Estimated by a model fitted to DFT

[ML-estimated r2SCAN+rVV10] V₃S(100) [I4̄2m] on top of V₂B₃(010) [Cmcm]: work of separation = 4.62 J/m²
[ML-estimated r2SCAN+rVV10] TmIn₃(110) [Pm3̄m] on top of CaAg(001) [Cmcm]: work of separation = 1.63 J/m²
[ML-estimated r2SCAN+rVV10] TaN(100) [Fm3̄m] on top of In₂Ge₂O₇(111) [C2/m] (remark: this method failed a lab check: work of separation): work of separation = 2.17 J/m²
[ML-estimated r2SCAN+rVV10] R-3c Ga2O3(0001) on Cmc21 Ge2ON2(100): work of separation = 1.08 J/m²
[ML-estimated r2SCAN+rVV10] In(110) [I4/mmm] on top of AgGaSe₂(101) [I4̄2d] (remark: this method failed a lab check: work of separation): work of separation = 0.82 J/m²
[ML-estimated r2SCAN+rVV10] Li(110) [Im3̄m] on top of Ta₅Si₃(101) [I4/mcm]: work of separation = 2.17 J/m²
[ML-estimated r2SCAN+rVV10] Im-3m K(110) on Fm-3m BaF2(111) (remark: this method failed a lab check: work of separation): work of separation = 0.25 J/m²
[ML-estimated r2SCAN+rVV10] Ir₄Si₅(001) [P2₁/m] on top of SiSe₂(010) [Ibam] (remark: this method failed a lab check: work of separation): work of separation = 0.53 J/m²
[ML-estimated r2SCAN+rVV10] Sr(101̄0) [P6₃/mmc] on top of NbGe₂(101̄1) [P6₂22]: work of separation = 2.05 J/m²
[ML-estimated r2SCAN+rVV10] LaRh₂(100) [Fd3̄m] on top of TiP₂S₆(100) [Fdd2] (remark: this method failed a lab check: work of separation): work of separation = 2.16 J/m²
[ML-estimated r2SCAN+rVV10] Ca(001) on W2C(101) (ζ-Fe2N structure) (remark: this method has passed no lab check, and failed one on pairs that react): work of separation = 2.34 J/m²
[ML-estimated r2SCAN+rVV10] ZrSiSe(001) [P4/nmm] on top of Pd₄S(110) [P4̄2₁c]: work of separation = 1.53 J/m²
[ML-estimated r2SCAN+rVV10] Si₃N₄(101̄0) [P6₃/m] on top of KPrS₂(0001) [R3̄m]: work of separation = 0.99 J/m²
[ML-estimated r2SCAN+rVV10] Bi₃Se₄(0001) [R3̄m] on top of NaInS₂(101̄4) [R3̄m] (remark: this method failed a lab check: work of separation): work of separation = 0.29 J/m²
[ML-estimated r2SCAN+rVV10] Fm-3m YN(100) on P63/mmc BaNiO3(11-20): work of separation = 1.26 J/m²
[ML-estimated r2SCAN+rVV10] BaAg₂(121) [Imma] on top of YB₂(112̄0) [P6/mmm]: work of separation = 1.76 J/m²
[ML-estimated r2SCAN+rVV10] Cmcm Ta3N5(110) on I-42d ZnGeP2(100): work of separation = 1.11 J/m²
[ML-estimated r2SCAN+rVV10] Zn(0001)/LiYF₄(112) stack (remark: this method failed a lab check: a work of adhesion's change between two substrates): work of separation = 0.27 J/m²
[ML-estimated r2SCAN+rVV10] I4/mcm Ta5Si3(110) on Fm-3m K2O(110) (remark: this method failed a lab check: work of separation): work of separation = 2.22 J/m²
[ML-estimated r2SCAN+rVV10] Cu(100) [Fm3̄m] on top of Ta₂C(0001) [P3̄m1]: work of separation = 4.35 J/m²
[ML-estimated r2SCAN+rVV10] BeO(112̄0) [P6₃mc] on top of AlTaO₄(001) [Pbcn]: work of separation = 0.3 J/m²
[ML-estimated r2SCAN+rVV10] YPd₃(111) [Pm3̄m] on top of Pt(111) [Fm3̄m]: work of separation = 3.72 J/m²
[ML-estimated r2SCAN+rVV10] Ir₂P(110) [Fm3̄m] on top of HfW₂(110) [Fd3̄m]: work of separation = 5.7 J/m²
[ML-estimated r2SCAN+rVV10] Ibam SiS2(010) on P21/c Pb2O3(10-1): work of separation = 0.26 J/m²